Surrogate-model predictions for materials that may not exist (not first-principles results):

When amorphous Al29Zr27Ca28Si16 oxide is calculated with ML-r2SCAN (remark: a learned potential made the glass), the static k value is 12.3.